Properties predicted by machine learning for real and hypothetical materials (not first-principles results).

* orthorhombic Ba3C in Cmcm: ML-r2SCAN meta-GGA estimated band gap 0.00 eV
* tetragonal MnAl5Ga4Fe2Ge5 in I4mm: ML-r2SCAN meta-GGA estimated band gap 0.00 eV
* InBiO4 in I41/amd: ML-r2SCAN meta-GGA estimated band gap 0.00 eV
* monoclinic Ni3SnO4 in C2: ML-r2SCAN meta-GGA estimated band gap 0.14 eV